# Surrogate-model predictions for materials that may not exist (not simulated directly)

ML-PBEsol predicts that InSbTa6 (space group Pm-3, No. 200) has an estimated E_gap of 0.00 eV. ML-r²SCAN+rVV10 with HSE06 band edges predicts that cation-ordered rock-salt Li3NbO4(100)/cubic AlAs(110) has a valence band discontinuity ΔEv (positive if higher in Li3NbO4) of -3.24 eV. ML-r²SCAN gives Sr2Mg2NpTi2O11 (space group C2/c) an effective hole mass of 24.5 m_0. ML-r²SCAN gives Ca3IrO4 (space group P2) a K0 of 128 GPa.